Predictions of a model fitted to DFT for known or invented materials.

When Sr2TbBe2GaO7 [Ima2] is calculated with ML-r²SCAN, the hole density of states mass is 4.5 m_e.

We ran ML-r²SCAN on Sr3Ga2P4 [No. 15] and found that its hole polaron binding is 26.3 meV.